Predictions of a model fitted to DFT for materials that may not exist (not first-principles results):

ML-r2SCAN meta-GGA gives tetragonal YRh2Mg4 (I4/mmm) a ΔHf of -0.45 eV atom⁻¹.

ML-r2SCAN+U+rVV10 gives Nd2ZnCoO6 (C2/m) a ΔHf of -2.54 eV atom⁻¹.